Machine-learning estimates, not calculations

Calculations on substitutional Ta on the Al sublattice paired with a K interstitial in α-Al2O3 with ML-predicted HSE06 yield a defect-pair binding energy for Ta_Al(-2) + K_i(+1) → Ta_Al–K_i(-1) of 1.82 eV.